TaZn2 [P6/mmm], (10-11) surface by ML-r²SCAN => work function Φ 4.49 eV
InSbO₃ [Pnma], migration of the In vacancy, ion charge: 3, path: the easiest by ML-r2SCAN+rVV10 on a learned potential's paths => migration energy barrier 2.07 eV
β-Ga₂O₃/β-AlGaO₃, (010) orientation, at the in-plane lattice constant of β-Al₁.₂₅In₀.₅Ga₀.₂₅O₃ by an ML model of a dielectric-dependent hybrid + spin-orbit coupling (remark: this method failed a lab check) => VBM of the first layer relative to the second layer 0.01 eV
Fe4CoAlAs4 [P4mm], (110) surface by ML-r²SCAN => surface formation energy 0.89 J m-2
HfTe₂(0001) [P3̄m1] with a Pd₄S(100) [P4̄2₁c] overlayer by ML-r2SCAN+rVV10 (remark: this method failed a lab check) => work of separation W_sep 1.44 J m-2
SrCdHf₂O₆ [Cmcm], (001) surface plane by ML-r²SCAN => ionisation energy 5.51 eV
Y₆IrI₁₀ [P1̄] by ML-r2SCAN+rVV10 => effective mass of a hole (m*_h) 2.01 mₑ
YNi/ZnSe(001) metal-semiconductor junction by ML-r²SCAN => interface energy per unit area -1.41 J m-2